Values estimated by a neural network (not calculations)

ML-r2SCAN+rVV10 gives a tetragonal In(101)/TiPt(101) (P4/mmm) junction (remark: this method failed a lab check) a separation work of 2.2 J/m2.

ML-r2SCAN with HSE06 band edges gives a substitutional Rb impurity at the Pb site (Rb_Pb) in rhombohedral octalithium plumbate (Li8PbO6) (space group R-3) (Δμ at the growth limit of lowest defect ΔHf) (remark: further charges may be stable) an energy of defect formation with the Fermi level at the gap centre of 3.7 eV.

ML-r2SCAN predicts that a dilute Cu solute in Rh (space group I-43m) has an E_sol relative to the pure solute element of 0.2 eV.

ML-r2SCAN gives an amorphous SiO2/HfO2 gate stack with 50% In–50% Eu oxide dipole layer (remark: a learned potential made the glass; this method failed a lab check; the HfO2 is largely crystalline) a shift in threshold voltage of -0.30 V.